A fitted model's guesses for materials that may not exist.

[ML-r2SCAN] Y3Au5Al6 in Pmmn: highest plasma frequency ωp in any direction = 4.67 eV
[ML-r2SCAN] RuOsSi3 in Pbcn: vibrational free energy at 1000 K = -273 meV atom⁻¹
[ML-r2SCAN] K2ZnSnSe4 in I-4: magnetic moment per atom = 0.000 Bohr magnetons per atom
[ML-r2SCAN] LuMnC in P4_2/mmc: energetic preference for ferromagnetism over the lowest-lying alternative ordering = -124 meV per magnetic atom